| Compound | Space group | Case | Functional | Remark | Result |
|---|---|---|---|---|---|
| GaSb/Al0.625Ga0.375As0.5625Sb0.4375 on Al0.25Ga0.75Sb(110) | - | - | ML-HSE06+SOC | this method failed a lab check | hole barrier from the first layer into the second 0.44 eV |
| SnZnF₆ | P3̄1c, trigonal | - | ML-PBEsol+U | without LO-TO splitting | top optical phonon 617 cm⁻¹ |
| Fe₃Ge₂B₄WO₁₆ | R3̄, rhombohedral | - | ML-PBEsol+U | - | electronic permittivity 4.71 |
| Fm-3m BaS(100) on P42/mnm SnO2(110), fit 2 | - | - | ML-r²SCAN+rVV10 | this method failed a lab check | work of separation 0.77 J/m² |
| a-Si₀.₈₃B₀.₁₄Ba₀.₀₃O₁.₄₀₅N₀.₃₃ | - | - | ML-r²SCAN+rVV10 | a learned potential made the glass | formation energy -2.50 eV/atom |
| IrCaO₄ | Pbcn, orthorhombic | - | ML-DD-r²SCANH | - | estimated band gap 1.84 eV |
| K8NaLiAs14P14 | P21 | temperature: 300 | ML-DFT (r2SCAN) | - | mean lattice thermal conductivity with one isotope of each element at 300 K by the Boltzmann equation in r2SCAN 0.282 W/(m K) |
| amorphous 45.1HfO₂·39.3ZrO₂·15.6La₂O₃ | - | - | ML-r²SCAN+rVV10 | a learned potential made the glass | formation energy -3.75 eV/atom |